Surrogate-model predictions

According to ML-HSE06, Be on Si's site next to N on O's site in low quartz (SiO2) has a binding energy of the pair in charge state -1 of 1.72 eV.

According to ML-HSE06, an empty Zr lattice site in the first coordination shell of the Mg-on-Zr substitution in monoclinic ZrO2 has a binding energy, neutral complex from neutral partners of 1.14 eV.